Surrogate-model predictions for possibly hypothetical materials:

With ML-HSE06, we obtain for a lithium-on-zinc substitution (LiZn) in ZnAlON in Pmc2₁, no. 26 (remark: further charges may be stable) an acceptor level (0/-1) above Ev of 1.04 eV.
With ML-r²SCAN+rVV10 with HSE06 band edges, we obtain for Ga on Zn's site in Zn2TeSe in P-4m2 (remark: further charges may be stable) an acceptor level (0/-1) above Ev of 1.92 eV.
Calculations on Pm on Ni's site in NiCO2 in R-3m with ML-r²SCAN with HSE06 band edges (remark: further charges may be stable; 4f levels left out) yield an acceptor level (0/-1) above Ev of 3.34 eV.
With ML-r²SCAN with HSE06 band edges, we obtain for a titanium-on-aluminum substitution (TiAl) in ZnAl₂SnN₄ in Pc, no. 7 (remark: further charges may be stable) an acceptor level (0/-1) above Ev of 3.50 eV.
With ML-HSE06, we obtain for Fe on Si's site in SiO2 in Cc (remark: further charges may be stable) an acceptor level (0/-1) above Ev of 2.48 eV.
With ML-r²SCAN with HSE06 band edges, we obtain for Li on Zn's site in ZnBe2Se3 in Cc (remark: further charges may be stable) an acceptor level (0/-1) above Ev of 0.21 eV.
With ML-r²SCAN with HSE06 band edges, we obtain for hydrogen at an interstitial site (Hᵢ) in AlO₃ in R3̄c, no. 167 (remark: further charges may be stable) an acceptor level (0/-1) above Ev of 2.28 eV.
Calculations on Pd vacancy in PdAlGeO4 in I-4 with ML-r²SCAN with HSE06 band edges (remark: further charges may be stable) yield an acceptor level (0/-1) above Ev of 1.02 eV.
With ML-r²SCAN+rVV10 with HSE06 band edges, we obtain for a bromine-on-selenium substitution (BrSe) in Ag₃NbSe₂S₂ in Cmm2, no. 35 (remark: further charges may be stable) an acceptor level (0/-1) above Ev of 1.85 eV.
With ML-HSE06, we obtain for a copper vacancy (VCu) in CuSiO₃ in R3c, no. 161 (remark: further charges may be stable) an acceptor level (0/-1) above Ev of 1.03 eV.
Calculations on an oxygen vacancy (VO) in Lu₃LaO₆ in R3̄, no. 148 with ML-DD-RSH-CAM (remark: further charges may be stable) yield an acceptor level (0/-1) above Ev of 6.36 eV.
With ML-r²SCAN with HSE06 band edges, we obtain for an antimony-on-tin substitution (SbSn) in In₄Sn₃O₁₂ in P1, no. 1 (remark: further charges may be stable) an acceptor level (0/-1) above Ev of 3.19 eV.
With ML-r²SCAN with HSE06 band edges, we obtain for a samarium-on-gallium substitution (SmGa) in ordered Ga₀.₅Al₀.₅F₃ in R3̄, no. 148 (remark: further charges may be stable; 4f levels left out) an acceptor level (0/-1) above Ev of 8.54 eV.
Calculations on a bromine-on-selenium substitution (BrSe) in ordered CuBSe₀.₅S₁.₅ in C2, no. 5 with ML-r²SCAN with HSE06 band edges (remark: further charges may be stable) yield an acceptor level (0/-1) above Ev of 2.14 eV.
With ML-HSE06, we obtain for a tungsten-on-selenium substitution (WSe) in Ge₂MnSe₄ in P2₁/c, no. 14 (remark: further charges may be stable) an acceptor level (0/-1) above Ev of 1.10 eV.
Calculations on a cobalt-on-molybdenum substitution (CoMo) in MoSe₂ in R3m, no. 160 with ML-HSE06 (remark: further charges may be stable) yield an acceptor level (0/-1) above Ev of 0.49 eV.
Calculations on a vanadium-on-silicon substitution in Sr₂SiS₄ in P2₁/m, no. 11 with ML-HSE06 (remark: further charges may be stable) yield an acceptor level (0/-1) above Ev of 2.08 eV.
With ML-HSE06, we obtain for As on O's site in Mg5CdO6 in C2/m (remark: further charges may be stable) an acceptor level (0/-1) above Ev of 2.85 eV.
Calculations on a sulfur-on-arsenic substitution (SAs) in AuAsO₄ in C2/c, no. 15 with ML-DD-RSH-CAM (remark: further charges may be stable) yield an acceptor level (0/-1) above Ev of 4.64 eV.
Calculations on sulfur on the fluorine site (SF) in SrCuSF in P4/nmm, no. 129 with ML-r²SCAN with HSE06 band edges (remark: further charges may be stable) yield an acceptor level (0/-1) above Ev of 0.18 eV.
Calculations on a vanadium-on-tin substitution in alpha-BaSn(PO₄)₂ with ML-HSE06 (remark: further charges may be stable) yield an acceptor level (0/-1) above Ev of 2.89 eV.
With ML-r²SCAN with HSE06 band edges, we obtain for a carbon-on-oxygen substitution (CO) in Lu₂WO₆ in P2₁2₁2₁, no. 19 (remark: further charges may be stable) an acceptor level (0/-1) above Ev of 3.30 eV.
With ML-HSE06, we obtain for a lithium-on-magnesium substitution (LiMg) in MgGa₂O₄ in Imma, no. 74 (remark: further charges may be stable) an acceptor level (0/-1) above Ev of 0.93 eV.
Calculations on hydrogen at an interstitial site (Hᵢ) in SrCu₂O₂ in I4₁/amd, no. 141 with ML-r²SCAN with HSE06 band edges (remark: further charges may be stable) yield an acceptor level (0/-1) above Ev of 2.12 eV.